Compound	Space group	Theory	Drude plasma energy ħΩ_p [eV]
monoclinic Hf6C3MoIr2	C2/m	ML-r2SCAN meta-GGA	3.56
ScMgAu2	P6/mmm	ML-r2SCAN meta-GGA	5.21
hexagonal Zn2Ti6As	P-62m	ML-r2SCAN meta-GGA	2.35
trigonal Sn3Ni2Sr3	P-3m1	ML-r2SCAN meta-GGA	3.16